{"compound": "Cu3WSe5", "space_group": "P3", "system": "(11-20) surface", "method": "ML-r2SCAN meta-GGA", "surface energy γ [J m⁻²]": 0.33}
{"compound": "Si2CNF", "space_group": "P3m1", "system": "(0001) surface", "method": "ML-r2SCAN meta-GGA", "surface energy γ [J m⁻²]": 0.04}
{"compound": "CaBi2Se4", "space_group": "R-3m", "system": "(0001) surface", "method": "ML-r2SCAN+rVV10", "surface energy γ [J m⁻²]": 0.13}
{"compound": "IrLa3S2", "space_group": "I4/mmm", "system": "(110) surface plane", "method": "ML-r2SCAN meta-GGA", "surface energy γ [J m⁻²]": 0.63}
{"compound": "TaGa3", "space_group": "R-3m", "system": "(11-26) surface plane", "method": "ML-r2SCAN+rVV10", "surface energy γ [J m⁻²]": 1.36}
{"compound": "AuIrSr5", "space_group": "C2/c", "system": "(11-1) surface plane", "method": "ML-r2SCAN meta-GGA", "surface energy γ [J m⁻²]": 0.44}
{"compound": "Sr6Pd2Au", "space_group": "P-31m", "system": "(0001) surface", "method": "ML-r2SCAN meta-GGA", "surface energy γ [J m⁻²]": 0.40}
{"compound": "Rh2Co7Fe", "space_group": "P-1", "system": "(001) surface plane", "method": "ML-r2SCAN meta-GGA", "surface energy γ [J m⁻²]": 2.29}